Rough figures, taken from calculations and perturbed at random

Crystal & System & Theory & Remark & Result \\
\hline
2H-MoS2 & chlorine on the sulfur site next to a hydrogen atom at an interstitial site & approximate HSE06 & - & ε(0/-1) − E_V 1.43 eV \\
crystalline InGaZnO4, with Ga and Zn ordered in rows & Ag on interstitial sites, q = +2, unpaired electrons: 1 & approximate HSE06 & In r2SCAN a form with the displaced host atom further from the guest, or the host further rearranged, lies up to 0.2 eV below the lowest compact form & activation energy for migration (along [0 1 0]) 0.84 eV \\
silicon & vacant Si site immediately neighbouring one Ge atom in place of a host Si atom & approximate HSE06 & the host may rearrange around Ge_Si–v_Si(-2) & transition level for -1/-2 relative to the VBM 0.7 eV \\
zinc-blende ZnSe & Na atom at an interstitial site in the +1 charge state & approximate HSE06 & - & migration barrier (in all three dimensions) 1.34 eV \\